Estimates, from a fitted model

# ML-estimated formation enthalpy [eV/atom]; ML-estimated volume per atom [Å³]
Th2O3 [P-3m1, trigonal] -3.73 15.99
Np3UN7 -1.44 13.93
ThSiS4 -1.56 23.5
MgUNi4 -0.31 14.06
BeUO4 [Pbcn, orthorhombic] -3.18 12.49
Pa3CuNiBr9O5 -2.02 24.4
Hg2U2ThHf -0.18 24.9
Rb2ThTe3O12 -1.85 15.65